Machine-learning estimates, not calculations

Crystal, Theory, Remark, Work of separation [J/m²]
P63/mmc V2AlC(0001)/Fd-3m LuRh2(110) interface, estimated r2SCAN+rVV10, -, 4.78
I41/a BaMoO4(101) on Fdd2 Sr3P4(010), estimated r2SCAN+rVV10, -, 1.02
R-3m Ba3Nb2O8(0001)/R-3m Ba3V2O8(0001) interface, estimated r2SCAN+rVV10, -, 1.48
P63/mmc Hf(10-10)/Pnma Nb2C(201) interface, estimated r2SCAN+rVV10, -, 4.81
P42/ncm AuI(001)/P-3m1 SnS2(0001) interface, estimated r2SCAN+rVV10, -, 0.22
Fm-3m YB12(100) on I4/mmm SrO2(001), estimated r2SCAN+rVV10, this method failed a lab check: work of separation, 3.59
P63/mmc NiAs(10-10) on I-42d CuGaSe2(101), estimated r2SCAN+rVV10, this method failed a lab check: work of separation, 0.7
F-43m GaP(100)/F-43m CdSe(100) interface, estimated r2SCAN+rVV10, -, 0.93
I-42d AgAlSe2(101)/R-3m CuCrO2(1-102) interface, estimated r2SCAN+rVV10, -, 1.3
Cmcm YSi(111)/P63/mmc Hf(10-10) interface, estimated r2SCAN+rVV10, -, 2.81
P63/mmc TiSe(10-10) on Pm-3m RbAu(110), estimated r2SCAN+rVV10, this method failed a lab check: work of separation, 0.66
Fm-3m Fe3Si(111) on Im-3m Nb(100), estimated r2SCAN+rVV10, -, 4.77
Fm-3m Pt(110)/Fm-3m PbSe(111) interface, estimated r2SCAN+rVV10, this method failed a lab check: work of separation, 1.74
MoO2(010) (tugarinovite type)/Pd(001) interface, estimated r2SCAN+rVV10, "this method has passed no lab check, and failed one on pairs that react", 1.55
Pn-3m SiC2N4(100) on Pnma YF3(010), estimated r2SCAN+rVV10, -, 0.63
P63/mmc Ti3AlC2(0001)/Fm-3m Ca(110) interface, estimated r2SCAN+rVV10, -, 1.75
Immm V3B4(001)/Pm-3n Nb3Sn(110) interface, estimated r2SCAN+rVV10, -, 5.15
R-3m NaInSe2(10-14)/P4/nmm LaOBr(001) interface, estimated r2SCAN+rVV10, -, 0.44
R-3c GaF3(01-12)/Pcca BiGaO3(010) interface, estimated r2SCAN+rVV10, -, 0.38
P4/mmm TiAl(101)/R-3m Bi3Se4(0001) interface, estimated r2SCAN+rVV10, -, 2.07
Fm-3m NdTe(100) on P-6m2 GaSe(0001), estimated r2SCAN+rVV10, this method failed a lab check: work of separation, 0.4
P63/mmc MoTe2(0001)/R-3m Tl2O(0001) interface, estimated r2SCAN+rVV10, -, 0.39
Cmc21 WP2(021) on P-3m1 Ac2O3(01-11), estimated r2SCAN+rVV10, this method failed a lab check: work of separation, 1.48
Pmn21 Cu2ZnSiS4(010)/R3m Sb2TeSe2(0001) interface, estimated r2SCAN+rVV10, -, 0.3